Surrogate-model predictions

surrogate HSE06 hybrid DFT run on baddeleyite-type hafnium dioxide, Br(O)-Zr(Hf) complex (remark: shallow levels aren't counted) finished: acceptor ionization energy (-1/0) = 5.18 eV
surrogate HSE06 hybrid DFT run on IGZO (P2/m, #10), Ca(Zn)-W(In) complex, ordered alloy structure (remark: shallow levels aren't counted) finished: (+1/+2) defect level above the top of the valence band = 2.62 eV
ML-HSE06 hybrid DFT run on zinc(II) oxide, As(O)-H(i) complex (remark: shallow levels aren't counted) finished: (0/+1) defect level above the top of the valence band = 0.9 eV
ML-predicted HSE06 hybrid DFT run on alpha-Al2O3 (R-3c), Si on Al's site next to interstitial Cr (remark: shallow levels aren't counted) finished: (0/+1) defect level above the top of the valence band = 6.27 eV